1. C2H8NBr (space group P21/m): ML-r2SCAN+rVV10 bulk elastic modulus 14.1 GPa
2. YbAl2 (space group P6/mmm): ML-r²SCAN bulk elastic modulus 60 GPa
3. Ba8Ti5Re3O24 (space group Pm-3m): ML-r2SCAN+U bulk elastic modulus 181 GPa
4. Ca2Rh2O7 (space group Fd-3m): ML-r²SCAN bulk elastic modulus 167 GPa
5. TiV2B4 (space group Immm): ML-r²SCAN bulk elastic modulus 278 GPa
6. ordered CdTe0.25Se0.75 (space group P-4m2): ML-r2SCAN+rVV10 bulk elastic modulus 50.4 GPa
7. Y2Rh2Cu (space group C2/c): ML-r²SCAN bulk elastic modulus 110 GPa
8. V4GeC2P (space group I-4m2): ML-GGA-PBEsol bulk elastic modulus 226 GPa